Learned estimates of DFT results for known or invented materials (not calculations).

Calculations on orthorhombic MgMnBe2Zn2I6Cl6 in I212121 with ML-hybrid DFT (HSE06) yield an estimated E_gap of 4.27 eV.
Calculations on triclinic Sn4RbCl in P-1 with ML-hybrid DFT (HSE06) yield an estimated E_gap of 0.39 eV.
With ML-hybrid DFT (HSE06), we obtain for monoclinic Na3LiU2Se6 in C2/m an estimated E_gap of 2.12 eV.
Calculations on monoclinic CuNiAs4O12 in P21/c with ML-hybrid DFT (HSE06) yield an estimated E_gap of 3.45 eV.
Calculations on C4O6 in Cmce with ML-DD-RSH-CAM yield an estimated E_gap of 8.57 eV.
With ML-hybrid DFT (HSE06), we obtain for In2TiSe3 in P21/m an estimated E_gap of 0.05 eV.
With ML-hybrid DFT (HSE06), we obtain for tetragonal Y5CdTe4 in I4/m an estimated E_gap of 0.00 eV.
Calculations on rhombohedral Fr5Rb3I8 in R-3m with ML-hybrid DFT (HSE06) yield an estimated E_gap of 4.59 eV.
Calculations on trigonal BaBe2Sb2 in P-3m1 with ML-hybrid DFT (HSE06) yield an estimated E_gap of 0.38 eV.
Calculations on monoclinic RbK2Al3O6 in P2/m with ML-hybrid DFT (HSE06) yield an estimated E_gap of 5.13 eV.
Calculations on monoclinic Na2MoO3 in C2/m with ML-hybrid DFT (HSE06) yield an estimated E_gap of 1.65 eV.
Calculations on orthorhombic Sr2MoO5 in Pnma with ML-hybrid DFT (HSE06) yield an estimated E_gap of 3.65 eV.
With ML-hybrid DFT (HSE06), we obtain for tetragonal CuFe2AlTe4 in I-4 an estimated E_gap of 1.69 eV.
With ML-hybrid DFT (HSE06), we obtain for trigonal Sr3Sb4O12Br2 in P-3 an estimated E_gap of 3.31 eV.
With ML-hybrid DFT (HSE06), we obtain for hexagonal DyBiO3 in P63cm (remark: 4f levels left out) an estimated E_gap of 3.18 eV.
Calculations on orthorhombic KMoO2(PO4) in Fddd with ML-hybrid DFT (HSE06) yield an estimated E_gap of 4.26 eV.
With ML-hybrid DFT (HSE06), we obtain for Na3Bi3Sn4Ge2O18 in Pm an estimated E_gap of 3.45 eV.
Calculations on tetragonal Co2PdS4 in P4122 with ML-hybrid DFT (HSE06) yield an estimated E_gap of 0.00 eV.
Calculations on LuBi7Sb8O32 in C2 with ML-hybrid DFT (HSE06) yield an estimated E_gap of 4.09 eV.
With ML-hybrid DFT (HSE06), we obtain for monoclinic CaGa6Te10 in C2/m an estimated E_gap of 1.34 eV.
With ML-hybrid DFT (HSE06), we obtain for rhombohedral Ba6PrY(BO3)6 in R3 (remark: 4f levels left out) an estimated E_gap of 6.18 eV.
Calculations on tetragonal Mg3Si11Rh12O42 in P4/mmm with ML-hybrid DFT (HSE06) yield an estimated E_gap of 2.25 eV.
With ML-hybrid DFT (HSE06), we obtain for rhombohedral FrPbAs in R3m an estimated E_gap of 0.64 eV.
Calculations on orthorhombic Cs2LiMnS4 in Fddd with ML-hybrid DFT (HSE06) yield an estimated E_gap of 1.68 eV.
With ML-hybrid DFT (HSE06), we obtain for monoclinic Nb3Sb(PO4)6 in Pm an estimated E_gap of 2.69 eV.
With ML-hybrid DFT (HSE06), we obtain for rhombohedral Mg10ZnO10(OCl)F in R-3m an estimated E_gap of 3.37 eV.
Calculations on triclinic US2O9 in P-1 with ML-hybrid DFT (HSE06) yield an estimated E_gap of 4.41 eV.
With ML-hybrid DFT (HSE06), we obtain for trigonal Ge2TeO6 in P31m an estimated E_gap of 3.41 eV.
Calculations on cubic RbTaO3 in Pm-3m with an ML model of an optimally tuned hybrid with spin-orbit coupling yield an estimated E_gap of 3.83 eV.
Calculations on monoclinic Na2CeZnSe4 in P2/m with ML-hybrid DFT (HSE06) yield an estimated E_gap of 1.48 eV.
With ML-hybrid DFT (HSE06), we obtain for Li3LaAs2 in P-3m1 an estimated E_gap of 0.84 eV.
Calculations on monoclinic Ba2CeTiO6 in C2/m with ML-GW (G₀W₀@r2SCAN) yield an estimated E_gap of 4.27 eV.